Machine-learning estimates, not calculations

| formula | space group | system | theory | result |
|---|---|---|---|---|
| OZn | - | defect pair of a Hf atom occupying a Zn lattice site and a Cu interstitial | ML-predicted HSE | Eb (Hf_Zn²⁺ + Cu_i²⁺ ⇌ (Hf_Zn–Cu_i)⁴⁺, energy cost of separating the pair) -1.68 eV |
| Cu2O | Pn-3m | N on O's site next to Sn on Cu's site | ML-estimated HSE | Eb (EF at midgap, energy cost of separating the pair) 1.07 eV |
| beta-Ga2O3 | C2/m, No. 12 | defect pair of a P atom occupying an O lattice site and a Zr atom occupying a Ga lattice site | ML-predicted HSE | Eb (Fermi level at the host's own trapped hole's level, energy cost of separating the pair) -1.76 eV |
| hexagonal La2O3 | P-3m1 | N on O's site next to interstitial Co | estimated HSE | Eb (N_O⁵⁺ + Co_i³⁺ ⇌ (N_O–Co_i)⁸⁺, energy cost of separating the pair) -1.56 eV |
| θ-Al2O3 | - | defect pair of a Ga atom occupying an O lattice site and a Mn interstitial | surrogate HSE | Eb (neutral pair from neutral constituents, energy cost of separating the pair) 2.4 eV |
| CuAu-I ordered In0.5Ga0.5As | - | defect pair of a Sc atom occupying a Ga lattice site and a missing Ga atom, alloy with ordered site occupancy | ML-predicted HSE | Eb (EF at the CBM, energy cost of separating the pair) 0.07 eV |
| monoclinic HfO2 | - | defect pair of an Y atom occupying a Hf lattice site and a Li interstitial | surrogate HSE | Eb (neutral pair from neutral constituents, energy cost of separating the pair) 5.28 eV |
| CdTe | - | defect pair of a Ca atom occupying a Cd lattice site and an In atom occupying a Cd lattice site | surrogate HSE | Eb (EF at the CBM, energy cost of separating the pair) 0.04 eV |
| 2H-WS2 | P63/mmc | Hf on W's site next to interstitial Mn | surrogate HSE | Eb (EF at the VBM, energy cost of separating the pair) 1.43 eV |
| Si | - | defect pair of a C interstitial and a Cu interstitial | ML-predicted HSE | Eb (C_i⁻ + Cu_i⁰ ⇌ (C_i–Cu_i)⁻, energy cost of separating the pair) 1.61 eV |
| ordered Hf0.5Zr0.5O2 | Pc, No. 7 | defect pair of an In atom occupying a Hf lattice site and an Y atom occupying a Zr lattice site, alloy with ordered site occupancy | ML-estimated HSE | Eb (EF at the CBM, energy cost of separating the pair) -0.13 eV |
| C-type O3Y2 | - | defect pair of a Sn atom occupying an Y lattice site and a Fe interstitial | ML-HSE | Eb (Sn_Y⁺ + Fe_i³⁺ ⇌ (Sn_Y–Fe_i)⁴⁺, energy cost of separating the pair) -0.6 eV |
| 4H-CSi | P63mc, No. 186 | defect pair of a Br atom occupying a Si lattice site and a Cu interstitial | ML-predicted HSE | Eb (Br_Si⁰ + Cu_i⁺ ⇌ (Br_Si–Cu_i)⁺, energy cost of separating the pair) 0.82 eV |
| wurtzite AlN | P63mc | Se on N's site next to Si on Al's site | ML-estimated HSE | Eb (EF at the VBM, energy cost of separating the pair) -0.66 eV |
| beta-N4Si3 | P63/m, No. 176 | defect pair of an Al atom occupying a Si lattice site and a Zr atom occupying a Si lattice site | ML-HSE | Eb (Al_Si⁻ + Zr_Si⁰ ⇌ (Al_Si–Zr_Si)⁻, energy cost of separating the pair) -0.03 eV |
| SeZn | - | defect pair of a Br atom occupying a Se lattice site and a Ti atom occupying a Zn lattice site | ML-predicted HSE | Eb (Br_Se⁺ + Ti_Zn²⁺ ⇌ (Br_Se–Ti_Zn)³⁺, energy cost of separating the pair) -0.94 eV |
| ZrSiO4 | I41/amd | Sn on Zr's site next to Y on Zr's site | ML-estimated HSE | Eb (Sn_Zr²⁻ + Y_Zr⁻ ⇌ (Sn_Zr–Y_Zr)³⁻, energy cost of separating the pair) -0.49 eV |
| 2H-WSe2 | P63/mmc | Mg on W's site next to interstitial Mn | ML-predicted HSE | Eb (Mg_W²⁻ + Mn_i²⁺ ⇌ (Mg_W–Mn_i)⁰, energy cost of separating the pair) 2.92 eV |
| monoclinic ZrO2 | P21/c | Cl on O's site next to Nb on Zr's site | ML-HSE | Eb (Fermi level at the host's own trapped hole's level, energy cost of separating the pair) -0.42 eV |
| rutile O2Ti | - | defect pair of a Cl atom occupying an O lattice site and a Hf atom occupying a Ti lattice site | surrogate HSE | Eb (Cl_O⁺ + Hf_Ti⁰ ⇌ (Cl_O–Hf_Ti)⁺, energy cost of separating the pair) -0.18 eV |
| GaN | - | defect pair of a F atom occupying a N lattice site and a Zr atom occupying a Ga lattice site | surrogate HSE | Eb (F_N⁰ + Zr_Ga⁺ ⇌ (F_N–Zr_Ga)⁺, energy cost of separating the pair) 0.56 eV |
| InGaZnO4 | P2/m | O on Ga's site next to interstitial Fe, an ordered alloy | surrogate HSE | Eb (O_Ga⁰ + Fe_i⁺ ⇌ (O_Ga–Fe_i)⁺, energy cost of separating the pair) 2.17 eV |
| bixbyite In2O3 | - | defect pair of a Mn atom occupying an In lattice site and a missing O atom | surrogate HSE | Eb (neutral pair from neutral constituents, energy cost of separating the pair) 0.29 eV |
| α-quartz O2Si | - | defect pair of a Cd atom occupying a Si lattice site and a Hf atom occupying a Si lattice site | estimated HSE | Eb (Cd_Si²⁻ + Hf_Si⁰ ⇌ (Cd_Si–Hf_Si)²⁻, energy cost of separating the pair) -0.06 eV |
| rutile O2Sn | P42/mnm, No. 136 | defect pair of a Nb atom occupying a Sn lattice site and a Sc atom occupying a Sn lattice site | estimated HSE | Eb (EF at the CBM, energy cost of separating the pair) 0.78 eV |
| BN | F-43m | C on N's site next to W on B's site | surrogate HSE | Eb (C_N⁻ + W_B⁺ ⇌ (C_N–W_B)⁰, energy cost of separating the pair) 1.46 eV |
| zinc-blende GaSb | F-43m | P on Sb's site next to a vacancy of Sb | ML-estimated HSE | Eb (P_Sb⁰ + V_Sb⁺ ⇌ (P_Sb–V_Sb)⁺, energy cost of separating the pair) 0.18 eV |
| molybdenite (MoS2) | P63/mmc, No. 194 | defect pair of a F atom occupying a S lattice site and an Y atom occupying a Mo lattice site | surrogate HSE | Eb (neutral pair from neutral constituents, energy cost of separating the pair) 2.14 eV |
| AsGa | - | defect pair of antisite As on the Ga sublattice and an Y atom occupying a Ga lattice site | estimated HSE | Eb (As_Ga⁰ + Y_Ga⁰ ⇌ (As_Ga–Y_Ga)⁰, energy cost of separating the pair) 0.2 eV |
| argutite (GeO2) | - | defect pair of a Be atom occupying a Ge lattice site and antisite Ge on the O sublattice | ML-estimated HSE | Eb (neutral pair from neutral constituents, energy cost of separating the pair) 5.3 eV |
| Ge | - | defect pair of Pd at a substitutional site and a Cl interstitial | ML-HSE | Eb (Pd_Ge⁻ + Cl_i⁰ ⇌ (Pd_Ge–Cl_i)⁻, energy cost of separating the pair) 1.24 eV |
| AlAs | - | defect pair of a Si atom occupying an Al lattice site and a Ti atom occupying an Al lattice site | surrogate HSE | Eb (Si_Al⁺ + Ti_Al⁰ ⇌ (Si_Al–Ti_Al)⁺, energy cost of separating the pair) 0.07 eV |